These calculated values have been blurred a little, so none is exact

According to approximate r2SCAN, Cl_i carrying total charge -1 in BAs (space group F-43m) (zinc-blende) has a migration barrier (in all three dimensions) of 1.97 eV. At the approximate HSE06 level, interstitial W atoms [+6] in LiTaO3 (rhombohedral) (remark: In r2SCAN a form with the displaced host atom further from the guest, or the host further rearranged, lies up to 0.2 eV below the lowest compact form; In r2SCAN the search met a form with two or more host atoms on other elements' sites, 3.4 eV under the path's top; The lowest form's or the saddle's largest moves, in the smaller cell and then in HSE06, add up to over 0.8 Å, so HSE06's value is less sure) shows a migration barrier (in all three dimensions) of 4.55 eV. At the approximate r2SCAN level, vacancy-assisted Al on Si sites (with V_Si) in charge state -2 in SiC (space group P63mc) (4H, unpaired electrons: 3) (remark: The lowest form has the vacancy as far from the guest as the definition allows, so they may repel, and be kept together only by the definition; If the spin changes on the way, to 1 unpaired electrons, the barrier in r2SCAN could be as low as 3.64 eV) shows a diffusion barrier (within the (0 0 1) plane) of 3.44 eV. According to approximate r2SCAN, Pt(i) [0] in WSe2 (bulk 2H) has a migration barrier (within the (0 0 1) plane) of 0.51 eV.